ML estimates for materials that may not exist:

We ran ML-r2SCAN+rVV10 with HSE06 band edges on cubic MgS(100) deposited on orthorhombic AlGaN2(010) [wurtzite (10-10)] and found that its valence offset (film less substrate) is 0.20 eV.
When amorphous Si63Sr20Ta17 oxide is calculated with ML-DFT (r2SCAN) (remark: a learned potential made the glass), the predicted gap with tail states is 4.04 eV.
When TiAl(101) deposited on NaF(110) (rock salt type) is calculated with ML-r2SCAN+rVV10 with HSE06 band edges, the electron barrier is 1.87 eV.
When the (101) face of monoclinic Ir2GaS in P21/m, No. 11 is calculated with ML-RPBE, the adsorption energy of S by RPBE is -0.86 eV.
When monoclinic Y2SiO5(20-1)/rock-salt TbTe(100) is calculated with ML-r2SCAN+rVV10 (remark: this method failed a lab check), the work of separation is 1.00 J/m².
We ran ML-DFT (r2SCAN) on silicon yttrium strontium oxide glass (Y/(Si+Y+Sr) = 0.32, Sr/(Si+Y+Sr) = 0.11) (remark: a learned potential made the glass) and found that its formation energy is -3.27 eV/atom.
When the (221) surface of AlZn in Pm-3m is calculated with ML-DFT (r2SCAN), the work function is 4.22 eV.
We ran ML-DFT (r2SCAN) on cubic NaMg6InS8 in Fm-3m, No. 225 (remark: without LO-TO splitting) and found that its highest zone-center phonon is 358 cm-1.
When aluminum tin indium germanium oxide glass (Sn/(Al+Sn+In+Ge) = 0.27, In/(Al+Sn+In+Ge) = 0.06, Ge/(Al+Sn+In+Ge) = 0.06) is calculated with ML-r2SCAN+rVV10 (remark: a learned potential made the glass), the formation energy is -2.56 eV/atom.
When a hexagonal NbN(10-10)/c-BN(100) Schottky contact is calculated with ML-r2SCAN+rVV10 with HSE06 band edges (remark: this method failed a lab check), the electron barrier is 4.03 eV.
When GdGaSn in I4/mmm is calculated with ML-DFT (r2SCAN), the formation energy is -0.60 eV/atom.
We ran an ML model of a dielectric-dependent hybrid with spin–orbit coupling on β-Al0.5In0.25Ga1.25O3/β-Al1.5In0.25Ga0.25O3 on β-Al1.5Ga0.5O3(001) (remark: this method failed a lab check) and found that its electron barrier from the first layer into the second is 0.75 eV.
We ran ML-DFT (r2SCAN) on cubic NbCoPb in F-43m, No. 216 and found that its electron effective mass is 0.87 m_e.
When a sulfur-on-cadmium antisite defect (S_Cd) in rhombohedral ordered Mg0.2Cd0.8S in R3m, No. 160 is calculated with ML-r2SCAN+rVV10 with HSE06 band edges (remark: further charges may be stable), the transition level above valence band (+1/0) is 0.72 eV.
We ran ML-DD-RSH-CAM on a substitutional nitrogen impurity at the tellurium site (N_Te) in orthorhombic TeO2 in P212121, No. 19 (remark: further charges may be stable) and found that its transition level above valence band (0/-1) is 1.85 eV.
We ran ML-r2SCAN and r2SCAN+rVV10 on tetragonal MgInGaTe4 in I-4, No. 82 and found that its electronic permittivity is 7.66.
We ran ML-DFT (r2SCAN) on tetragonal Ba2Pd3O4Br2 in I4/mmm, No. 139 and found that its formation energy is -1.58 eV/atom.
When tin zirconium oxide glass (Sn0.74Zr0.26O2) is calculated with ML-DFT (r2SCAN) (remark: a learned potential made the glass), the static dielectric constant is 16.2.
When the (110) face of tetragonal Rh3TlAl2 in P4/mmm, No. 123 is calculated with ML-DFT (r2SCAN), the surface energy is 1.55 J/m2.
We ran ML-r2SCAN+U on rhombohedral Mn3WS6 in R-3, No. 148 (remark: without LO-TO splitting) and found that its highest zone-center phonon is 370 cm-1.
When CaMg2Fe2Mo2O12 in P1 is calculated with ML-r2SCAN+U (remark: without LO-TO splitting), the highest zone-center phonon is 864 cm-1.
When monoclinic HgCd2MgAs4 in P21, No. 4 is calculated with ML-hybrid DFT (HSE06), the predicted band gap is 0.73 eV.
We ran ML-DFT (r2SCAN) on monoclinic CaTi(AsO4)2 in C2/m, No. 12 (remark: without LO-TO splitting) and found that its highest zone-center phonon is 960 cm-1.
When orthorhombic Sr9Zn4Sb3Rh4 in Pnma, No. 62 is calculated with ML-r2SCAN+rVV10, the shear modulus is 22.6 GPa.
We ran ML-r2SCAN with HSE06 band edges on an interstitial hydrogen atom (H_i) in triclinic Ba2P2TeO9 in P-1, No. 2 (at the chemical potential limit most favorable to the defect) (remark: further charges may be stable) and found that its formation energy with Fermi level in mid gap is 0.84 eV.
When the (01-12) face of rhombohedral HgZnSeS in R3m, No. 160 is calculated with ML-DFT (r2SCAN), the surface energy is 0.31 J/m2.
We ran ML-r2SCAN+rVV10 with HSE06 band edges on orthorhombic KAuO2(011) deposited on ferroelectric orthorhombic ZrO2(110) and found that its valence offset (film less substrate) is 0.24 eV.
When spinel Mg2GeO4(111) deposited on rhombohedral MoS2(0001), lattice match 2 is calculated with ML-r2SCAN+rVV10 with HSE06 band edges, the valence offset (film less substrate) is -2.33 eV.
We ran ML-r2SCAN+D3 on Y–S glass (24 at.% Y and 76 at.% S) (remark: a learned potential made the glass) and found that its predicted gap without tail states is 2.11 eV.
When amorphous Si76Y24 oxynitride with 9% N is calculated with ML-DFT (r2SCAN) (remark: a learned potential made the glass), the predicted gap with tail states is 4.08 eV.
We ran ML-r2SCAN+rVV10 on monolayer MoSSe (Se side down) on PdTe2 and found that its unrelaxed work of separation is 0.30 J/m².
When Al(001) deposited on TiAl-terminated Ti3AlN(111) (antiperovskite type) is calculated with ML-r2SCAN+rVV10 (remark: this method failed a lab check), the work of separation is 3.64 J/m².